Estimated by a model fitted to DFT

{"compound": "loellingite FeAs₂(001)/cubic Ge(110) interface", "method": "estimated r2SCAN+rVV10", "ideal work of separation [J/m2]": 1.87}
{"compound": "orthorhombic Cr₃C₂(001)/face-centered cubic Rh(100) interface", "method": "estimated r2SCAN+rVV10", "ideal work of separation [J/m2]": 6.04}
{"compound": "cubic HfRu(100)/cubic RuSi(100) interface", "method": "estimated r2SCAN+rVV10", "remark": "this method failed a lab check: work of separation", "ideal work of separation [J/m2]": 5.2}
{"compound": "Hf(0001) on Pb-ended PbTiO3(100) (tetragonal perovskite structure)", "method": "estimated r2SCAN+rVV10", "remark": "this method failed a lab check: a work of adhesion's change between two substrates", "ideal work of separation [J/m2]": 1.82}
{"compound": "marcasite-type NiSb₂(110)/tetragonal InGaAs₂(100) [zincblende (110)] interface", "method": "estimated r2SCAN+rVV10", "remark": "this method failed a lab check: work of separation", "ideal work of separation [J/m2]": 1.15}
{"compound": "rhombohedral Pt₃Te₄(0001)/orthorhombic PtSi(100) interface", "method": "estimated r2SCAN+rVV10", "ideal work of separation [J/m2]": 1.1}
{"compound": "R-3m NaInSe2(10-14) on I-42d CuGaTe2(110)", "method": "estimated r2SCAN+rVV10", "ideal work of separation [J/m2]": 0.43}
{"compound": "1:2 ordered perovskite Ba₃MgNb₂O₉(112̄0)/trigonal MgBr₂(0001) interface", "method": "estimated r2SCAN+rVV10", "ideal work of separation [J/m2]": 0.38}
{"compound": "A15 Cr₃Si(110)/cubic Sc₃InN(110) interface", "method": "estimated r2SCAN+rVV10", "ideal work of separation [J/m2]": 3.9}
{"compound": "Au(001) on LiAlO2(100) (γ-LiAlO2 structure)", "method": "estimated r2SCAN+rVV10", "remark": "this method failed a lab check: a work of adhesion's change between two substrates", "ideal work of separation [J/m2]": 0.56}
{"compound": "cubic C(111)/rhombohedral Ga₂O₃(0001) interface", "method": "estimated r2SCAN+rVV10", "ideal work of separation [J/m2]": 1.74}
{"compound": "I4/mcm Hf2Si(001) on R3m RbIO3(11-20)", "method": "estimated r2SCAN+rVV10", "remark": "this method failed a lab check: work of separation", "ideal work of separation [J/m2]": 6.12}